However they are worded, all statements below give machine-learned estimates of the named method's results, not calculations or measurements. Some random noise has been added.

As for the F_i defect at the buried interface of Er-covered Si (001) (remark: an idealized interface), the segregation energy (energy change on moving the dopant from inside the semiconductor to its most stable interface site) with ML-estimated r2SCAN meta-GGA comes out at -4.79 eV.
Within the ML-estimated r2SCAN meta-GGA approximation, the interface segregation energy (referenced to the dopant inside the semiconductor, negative if the best interface site attracts it) for the C_i defect located at the Si (110)/GdSi₂ boundary (remark: an idealized interface) takes the value -2.1 eV.
Note that the ML-estimated r2SCAN meta-GGA best-site segregation energy (interface minus semiconductor interior) for Mg on a host lattice site at an interface site in the a-Ta₀.₉Nb₀.₁O₂.₅/Si (001) stack (remark: an idealized interface; a learned potential made the glass) is -2.03 eV.
The short answer is that the ML-estimated r2SCAN meta-GGA segregation energy (energy change on moving the dopant from inside the semiconductor to its most stable interface site) for the Au interstitial at an interface site in the a-Hf₀.₇Ga₀.₃O₁.₈₅/SiGe₃ (001) stack (remark: an idealized interface; a learned potential made the glass) is -1.0 eV.
The ML-estimated r2SCAN meta-GGA bulk-to-interface segregation energy for Co at an interstitial site at the interface of Hf₃Si₂ on Si (111) (remark: an idealized interface) is -2.6 eV.
We consider Pt₃Si on Ge (111) with Sn occupying one Ge site at the interface (remark: an idealized interface), for which the ML-estimated r2SCAN meta-GGA bulk-to-interface segregation energy is -0.70 eV.
For substitutional B on the Si site at the SiGe (001) face beneath a layer of a-Hf₀.₉Si₀.₁O₁.₄₅N₀.₃₆ (remark: an idealized interface; a learned potential made the glass), ML-estimated r2SCAN meta-GGA gives the dopant segregation energy (best interface site relative to the semiconductor interior, negative if the interface is preferred) as -0.6 eV.
Note that the ML-estimated r2SCAN meta-GGA segregation energy (minimum dopant energy over interface sites minus its energy within the semiconductor) for an interstitial Cu atom where Eu meets Si (001) (remark: an idealized interface) is -3.6 eV.
Estimated dopant segregation energy (positive if the dopant prefers the semiconductor interior to every interface site) for Mg at a site normally held by Si at the junction of YAu and Si (110) (remark: an idealized interface) (ML-estimated r2SCAN meta-GGA): about -3.13 eV.
